Neural-network predictions for known or invented materials (not first-principles results):

Task: estimate the ML-r²SCAN with HSE06 band edges result for Mg on Ge's site in GeC (space group P63mc) (in the growth that favours it most) (remark: further charges may be stable).
Answer: formation energy with Fermi level in mid gap 2.58 eV